Estimated by a model fitted to DFT

Q: What does ML-estimated r²SCAN+rVV10 give for R-3m RbNdO2(10-14) on P-3m1 CaCd2As2(10-11)?
A: The interfacial work of separation is 0.59 J/m2.

Q: What does ML-estimated r²SCAN+rVV10 give for Hf<sub>3</sub>Si<sub>2</sub>(110) on top of HfGe<sub>2</sub>(010)?
A: The interfacial work of separation is 4.03 J/m2.